Estimates from a network trained on simulations for known or invented materials (not calculations)

ML-r2SCAN+rVV10 with HSE06 band edges run on 1L-SnS in contact with WSi2(110) (remark: this method failed a lab check) finished: n-type Schottky barrier height = 0.79 eV
ML-DFT-HSE06 run on Cu2Hg3SiS6 (P2_12_12_1), (010) face, from the bulk band edges finished: VBM depth below vacuum = 6.07 eV
ML-DFT-r2SCAN run on La3Pd2Al2 (Pbcm), (110) face finished: E_vac − EF = 2.96 eV
ML-DFT-HSE06 run on AlSn3As5 (Cccm) finished: predicted band gap Eg = 0.16 eV
ML-HSE06 with spin–orbit coupling run on GaSb/InxAl1−xSb (x = 0.8125) heterojunction grown on In0.1875Ga0.8125P(001) (remark: this method failed a lab check) finished: barrier height for electrons going from GaSb to In0.8125Al0.1875Sb = -0.35 eV
ML-r2SCAN on a learned potential's paths run on Tl4Au6Se5 (P31m), gold vacancy hopping, ion charge: 2, path: the easiest finished: migration barrier = 0.57 eV
ML-r2SCAN+rVV10 with HSE06 band edges run on Imma MgB7(010) on Fdd2 Au2O3(110) finished: barrier height for holes going from MgB7 to Au2O3 = 0.60 eV
ML-DFT-r2SCAN run on Ho2Pt8Ba (Amm2), (151) face finished: surface formation energy = 1.41 J m-2
ML-r2SCAN on a learned potential's paths run on Na2Hg(NO3)4 (P2_1/c), sodium vacancy hopping, ion charge: 1, path: the easiest finished: migration barrier = 0.58 eV
ML-r2SCAN+rVV10 run on CaMnTe2 (Pnma), (100) face finished: surface formation energy = 0.54 J m-2
an ML model of a dielectric-dependent hybrid with spin–orbit coupling run on β-(InxGa1−x)2O3 (x = 0.25)/β-Al0.5In0.25Ga1.25O3 heterojunction grown on β-Al0.5In0.25Ga1.25O3(010) (remark: this method failed a lab check) finished: barrier height for holes going from β-In0.5Ga1.5O3 to β-Al0.5In0.25Ga1.25O3 = -0.05 eV
ML-r2SCAN+U and HSE06 run on sodium hexafluorocobaltate(III) (C2/m) finished: static k value = 6.28
an ML model of the study of adsorption in HSE06 (starting from r2SCAN's structures) run on Zr5B3 (R-3m), (11-29) face finished: ΔE_ads(H2O) at the HSE06 level = -1.20 eV
ML-r2SCAN+rVV10 with HSE06 band edges run on Pt3Sn(111)/La-terminated La2SiO5(010) interface finished: n-type Schottky barrier height = 3.12 eV
ML-r2SCAN+U+rVV10 run on MnGa2O5 (Cmcm), (010) face finished: VBM depth below vacuum = 7.46 eV
ML-DFT-r2SCAN run on Cu3Co2IrO6 (C2/m) finished: effective mass (holes) = 3.12 m_e
ML-r2SCAN+rVV10 run on Ba2H3(OH) (Cmmm) finished: predicted band gap Eg = 2.68 eV
ML-DFT-r2SCAN run on Hf2Ti12V3Zn6In2 (Pm) finished: enthalpy of formation = -0.14 eV per atom
ML-r2SCAN+rVV10 run on P-31m Ta2N(0001)/Pnma GdScO3(001) junction (remark: this method failed a lab check) finished: ideal work of separation = 2.68 J m-2
ML-r2SCAN with HSE06's shift run on 82.4ZrO2·17.6Lu2O3 glass (remark: a learned potential made the glass; this method failed a lab check) finished: predicted band gap energy by the Tauc method = 5.16 eV
ML-DFT-r2SCAN run on Te in Ti at 600 K finished: free energy of solute segregation to grain boundaries = -0.45 eV
ML-DFT-r2SCAN run on Os3Zr/a-HfO2 interface (remark: a learned potential made the glass) finished: unrelaxed work of separation = 3.24 J m-2
ML-r2SCAN+rVV10 run on GaB2P3 (Cc), (010) face finished: VBM depth below vacuum = 5.52 eV
ML-r2SCAN+rVV10 run on amorphous Hf66Al22Sc7Y5 oxynitride with 9% N (remark: a learned potential made the glass) finished: Young's modulus E = 152 GPa